Output of a DFT surrogate for materials that may not exist (not calculations)

Q: What does ML-r²SCAN give for a dilute Ta solute in W (Pm-3n)?
A: The solution energy E_sol (elemental solute reference) is -0.14 eV.

Q: What does ML-HSE06 give for Sn on In's site in CdInAsS (R3m) (remark: further charges may be stable)?
A: The (+/0) donor level above the valence band is 0.90 eV.

Q: What does ML-r²SCAN give for the Zn-Cu-Al compound ZnCu2Al4 (R-3m, No. 166)?
A: The predicted band gap is 0.00 eV.

Q: What does an ML model of the study of adsorption in HSE06+D4 (starting from r2SCAN+rVV10's structures) give for the (110) surface plane of francium niobium nitride FrNbN2 (I-42d, No. 122)?
A: The HSE06+D4 adsorption energy of oxygen is -0.22 eV.

Q: What does ML-r2SCAN+U give for the barium magnesium titanium oxide Ba3Mg3Ti8O18 (C2/m, No. 12)?
A: The predicted band gap is 0.88 eV.

Q: What does ML-r2SCAN+rVV10 give for titanium nitride (001) bonded to iridium monosilicide (011) (MnP type) (remark: this method failed a lab check)?
A: The ideal work of separation (W_sep) is 1.96 J m-2.

Task: estimate the ML-r²SCAN result for ordered Sr2CdTe0.5Se3.5S (P-1, No. 2).
Answer: bulk modulus B_0 38.7 GPa

Task: estimate the ML-r2SCAN with hybrid band edges result for amorphous Ti0.6B0.4O1.8 on GaN (remark: a learned potential made the glass; this method failed a lab check).
Answer: ΔE_c (barrier for electrons) 1.16 eV